Approximate values: calculated results with some random noise added.

At the approximate r2SCAN+rVV10 with HSE06 band edges level, the n-SBH for the W(110)–LiF(110) interface is about 5.3 eV.
Evaluating the ΔE_c (ZrSe2 relative to In2Se3-tet) for a ZrSe2/In2Se3-tet van der Waals heterostructure with approximate r2SCAN+rVV10 with HSE06 band edges gives about -0.9 eV.
Our approximate r2SCAN meta-GGA estimate of the E_m (3D) for vacancy-assisted diffusion of substitutional Al on Ta sites in bcc Ta (Im-3m) is 1.10 eV.
The complex binding energy for Zn_Al⁻¹ + Cu_i⁺¹ -> (Zn_Al–Cu_i)⁰ (energy released on pairing) for the Zn-Cu pair (Zn_Al–Cu_i) in alpha-Al2O3 (R-3c) (remark: Zn_Al–Cu_i can rearrange into a lower defect), according to approximate HSE06 hybrid DFT, is about 0.86 eV.
For a system consisting of amorphous SiO2 on InGaP2 (remark: a learned potential made the glass; this method failed its lab check), the approximate r2SCAN with hybrid band edges ΔE_v (InGaP2 relative to SiO2) is about 4.5 eV.
